crystal  space group  case  theory  remark  result
junction between PbHfxSn1−xO3 (x = 0.25) and BiGaxIn1−xO3 (x = 0.75), strained to PbHf0.25Sn0.75O3 (001)  -  -  an ML model of a dielectric-dependent hybrid+SOC  this method failed a lab check  ΔE_v (PbHf0.25Sn0.75O3 relative to BiGa0.75In0.25O3) -0.20 eV
P4/nmm LaSF(001) on C2/m MgV2O6(10-1)  -  -  ML-r2SCAN+rVV10  this method failed a lab check  work of separation per unit area 0.63 J/m2
DyAgS2  P212121, #19  -  ML-r2SCANh  -  low-frequency dielectric constant 15.4
Ta3Hg2N  P4132, #213  -  ML-DFT (r2SCAN)  -  estimated band gap 0.00 eV
Al5Si  P4/mmm, #123  Al_Si + Si_Al antisite pair, charge: 0  ML-DFT (r2SCAN)  -  swap energy ΔE_swap for two nearby atoms 0.05 eV
Mn7TcSe2O7  P1, #1  -  ML-DFT (r2SCAN)  -  conduction-band effective mass 2.73 m_0
amorphous Al80Ba16La4 oxide  -  -  ML-DFT (r2SCAN)  a learned potential made the glass  static relative permittivity 10.0
Sn15MoZn16  Im-3m, #229  -  ML-r2SCAN+rVV10  -  G 22.1 GPa
amorphous Zn0.6Y0.4O0.73N0.31/GaN  -  -  ML-r2SCAN with hybrid band edges  a learned potential made the glass; this method failed a lab check  electron injection barrier -0.07 eV
NaSr2IO6  P21/c, #14  at 300 K  ML-DFT (r2SCAN)  -  κ_L (isotopically pure) 2.14 W/m-K
Cs3Ba3Cu15Si6Ag2  Pnma  -  ML-DFT (r2SCAN)  -  formation energy per atom -0.15 eV/atom
Re (0001)–single-layer SnO interface  -  -  ML-r2SCAN+rVV10  -  unrelaxed W_sep 1.65 J/m2
La3W2O10  P1, #1  -  ML-r2SCAN+U  -  conduction-band effective mass 5.9 m_0
Ba4Nb2TeO12  R3m, #160  Ti_Nb defect, in the growth that favours it most  ML-r2SCAN with HSE06 band edges  further charges may be stable  defect formation energy E^f for a mid-gap Fermi level -0.52 eV
amorphous Sn83In17 oxide  -  -  ML-r2SCAN+rVV10  a learned potential made the glass  formation energy per atom -1.74 eV/atom
Pd  Fm-3m  dilute Fe solute  ML-DFT (r2SCAN)  -  solution energy relative to the elemental solute -0.81 eV